| Formula | Space group | Theory | Interband ε2 at 1.5 eV |
|---|---|---|---|
| monoclinic Mg2Ag6Cu3 | C2/m | ML-r2SCAN meta-GGA | 5.0 |
| hexagonal LiN6 | P6/mmm | ML-r2SCAN meta-GGA | 0.7 |
| tetragonal Zr2Fe4Ni3Mo3Ir | P4/mmm | ML-r2SCAN meta-GGA | 40 |
| cubic CaPd4In | F-43m | ML-r2SCAN meta-GGA | 29 |